Surrogate-model predictions

## orthorhombic hafnium dioxide (Pca21), nearest-neighbor Sn_Hf–Ti_Hf pair
ML-predicted HSE results
remark: shallow levels aren't counted
transition level above valence band (-1/-3): 4.73 eV